Predictions of a model fitted to DFT for possibly hypothetical materials (not calculations):

ML-r2SCAN+U run on monoclinic Sr4Fe2MoO6F6 (P2/c) finished: F_vib(200 K) = 36.6 meV atom⁻¹
ML-r2SCAN run on cubic Sb3Ru3O11 (Pn-3) finished: F_vib(200 K) = 59.4 meV atom⁻¹
ML-r2SCAN run on cubic Ag7Ge (Fm-3m) finished: F_vib(200 K) = -17.5 meV atom⁻¹
ML-r2SCAN run on orthorhombic BaLa2Re6Si6 (Cmcm) finished: F_vib(200 K) = 19.6 meV atom⁻¹
ML-r2SCAN+rVV10 run on orthorhombic TlCuNpS3 (Pnma) finished: F_vib(200 K) = -1.7 meV atom⁻¹
ML-r2SCAN+rVV10 run on triclinic InTe2 (P1) finished: F_vib(200 K) = -25.4 meV atom⁻¹
ML-r2SCAN run on trigonal MgGeSeO6 (P-31c) finished: F_vib(200 K) = 77.7 meV atom⁻¹
ML-r2SCAN run on tetragonal KNaLaTaO5 (P4/nmm) finished: F_vib(200 K) = 39.9 meV atom⁻¹
ML-r2SCAN run on rock-salt CrTe finished: F_vib(200 K) = -11.0 meV atom⁻¹
ML-r2SCAN run on SnAg2VS4 (I222) finished: F_vib(200 K) = 3.8 meV atom⁻¹
ML-r2SCAN run on orthorhombic K2Rb3Nd2Sm3O10 (P21212) finished: F_vib(200 K) = 23.1 meV atom⁻¹
ML-r2SCAN+rVV10 run on orthorhombic Cd4Te3S (Pmn21) finished: F_vib(200 K) = -18.1 meV atom⁻¹
ML-r2SCAN+U run on rhombohedral CoMnAl2O6 (R3) finished: F_vib(200 K) = 78.4 meV atom⁻¹
ML-r2SCAN run on CaSi2SnSe7 (P3) finished: F_vib(200 K) = 3.8 meV atom⁻¹
ML-r2SCAN+rVV10 run on tetragonal KNaS (P4/nmm) finished: F_vib(200 K) = 4.5 meV atom⁻¹
ML-r2SCAN run on hexagonal ThPd2 (P6/mmm) finished: F_vib(200 K) = -21.4 meV atom⁻¹
ML-r2SCAN run on tetragonal Be3MnSe4 (I-42m) finished: F_vib(200 K) = 34.1 meV atom⁻¹
ML-r2SCAN run on cubic Y2Ge2O7 (Fd-3m) finished: F_vib(200 K) = 64.2 meV atom⁻¹
ML-r2SCAN run on tetragonal ZnOS (I4cm) finished: F_vib(200 K) = 35.3 meV atom⁻¹
ML-r2SCAN+rVV10 run on rhombohedral RbNaSr2Br6 (R3) finished: F_vib(200 K) = -26.8 meV atom⁻¹
ML-r2SCAN run on Ti2Pd21B6 (Fm-3m) finished: F_vib(200 K) = 17.5 meV atom⁻¹
ML-r2SCAN run on trigonal MgZn3O4 (P3m1) finished: F_vib(200 K) = 51.9 meV atom⁻¹
ML-r2SCAN+rVV10 run on hexagonal VTe2 (P-6m2) finished: F_vib(200 K) = -0.6 meV atom⁻¹
ML-r2SCAN run on Y2Ru2O7 (Pm) finished: F_vib(200 K) = 55.8 meV atom⁻¹
ML-r2SCAN run on LaTbO3 (C2/m) finished: F_vib(200 K) = 36.0 meV atom⁻¹
ML-r2SCAN run on monoclinic Cs2Tl2B10O17 (C2/c) finished: F_vib(200 K) = 98.7 meV atom⁻¹
ML-r2SCAN run on tetragonal Ba4OF6 (P42/nmc) finished: F_vib(200 K) = 10.9 meV atom⁻¹
ML-r2SCAN run on orthorhombic Tb3Ag3Mo2O15 (Pmma) finished: F_vib(200 K) = 49.2 meV atom⁻¹
ML-r2SCAN run on cubic Co2RhGe (Fm-3m) finished: F_vib(200 K) = 14.7 meV atom⁻¹
ML-r2SCAN+rVV10 run on monoclinic CuC10S3H9Cl2 (C2) finished: F_vib(200 K) = 171.9 meV atom⁻¹
ML-r2SCAN run on monazite-type LaVO4 finished: F_vib(200 K) = 55.4 meV atom⁻¹
ML-r2SCAN+rVV10 run on LaIn3Se6 (P21/m) finished: F_vib(200 K) = -10.5 meV atom⁻¹